Output of a DFT surrogate for real and hypothetical materials (not calculations)

glassy S32Si15Te53; ML-r2SCAN with HSE06's shift (remark: a learned potential made the glass; this method failed a lab check); predicted Tauc gap 0.75 eV